# A fitted model's guesses for materials that may not exist (not first-principles results)

## rhombohedral K2Rb3NaF6 (R-3m, #166)
ML-r²SCAN results
incompressibility: 32.1 GPa

## monoclinic Sr6La60Y9In3Ge2 (C2/m, #12)
ML-GGA-PBEsol results
incompressibility: 27.5 GPa